Note: every value here is a machine-learned estimate of the named method's result; none was calculated or measured. Some random noise has been added.

Result for a Pd_W-Cu_i pair in 2H-tungsten diselenide, ML-predicted HSE06 level, pair binding energy (neutral defects, > 0 is attractive): about 1.8 eV.
The ML-predicted HSE06 data give the binding energy (cost of moving the two defects far apart, all species neutral) for the tantalum adatom and antimony occupying one Te site on neighbouring sites in 1L-MoTe2 as about 0.4 eV.
The ML-predicted HSE06 number for the binding energy of a defect pair in 1L-WS2 with phosphorus at a site normally held by S next to an extra manganese atom on the monolayer (remark: all defects neutral) is 2.5 eV.
The short answer is that the ML-predicted HSE06 pair binding energy (positive = bound) for neutral defects for a vacancy of O next to La on Hf's site in HfSiO4 (I41/amd) is about 4.89 eV.
ML-predicted HSE06 pairing energy for neutral defects (positive if bound) for Sb on N's site next to interstitial B in wurtzite AlN (P63mc): 1.0 eV.
The binding energy for neutral defects (energy released on pairing) that ML-predicted HSE06 assigns to F on O's site next to Mo on Al's site in α-Al2O3 (R-3c) is about 1.0 eV.
Within ML-predicted HSE06, the binding energy E$_{b}$ (neutral pair from neutral constituents, positive means attraction) for N on O's site next to interstitial Au in anatase TiO2 (I41/amd) comes to 0.9 eV.
The ML-predicted HSE06 result for the Eb (isolated defects minus complex) for neutral pair from neutral constituents of the carbon-bromine pair (C_Mg–Br_O) in B1 magnesium monoxide is about 1.91 eV.
ML-predicted HSE06 | a H$_{i}$-Co$_{W}$ pair in 2H-tungsten diselenide (P6$_{3}$/mmc) | binding energy (positive if they attract) (between neutral defects) | 1.18 eV
Within the ML-predicted HSE06 approximation, the complex binding energy (positive if bound) for neutral defects for F on O's site next to Si on Ge's site in alpha-quartz GeO2 (P3121) takes the value about 0.75 eV.
With ML-predicted HSE06, the E$_b$ for neutral pair from neutral constituents (positive means attraction) for the C–Co complex (C$_{\mathrm{S}}$–Co$_{\mathrm{i}}$) in 2H-tungsten disulfide (P6$_3$/mmc) is about 2.3 eV.
